| Crystal | Symmetry | Theory | Interband part of Im ε(ω) at a photon energy of 2 eV |
|---|---|---|---|
| SrNiPt | Imma, No. 74 | ML-r2SCAN | 17.1 |
| La<sub>4</sub>P<sub>3</sub>Te | P-43n, No. 218 | ML-r2SCAN+rVV10 | 4.83 |
| Sc<sub>4</sub>GeSbTe<sub>2</sub> | P2/m, No. 10 | ML-r2SCAN | 12.8 |
| Ca8Ge2B3 | Pm | ML-r2SCAN | 10.9 |
| La<sub>2</sub>Ni<sub>4</sub>AgSb<sub>3</sub> | P-4m2, No. 115 | ML-r2SCAN | 14.2 |
| Ca<sub>3</sub>Cu<sub>2</sub>Ga<sub>4</sub> | C2/m, No. 12 | ML-r2SCAN | 17.8 |
| Hf<sub>2</sub>V<sub>3</sub>Mo | R-3m, No. 166 | ML-r2SCAN | 36.3 |
| Y<sub>2</sub>Ir<sub>2</sub>In | C2/c, No. 15 | ML-r2SCAN | 17.0 |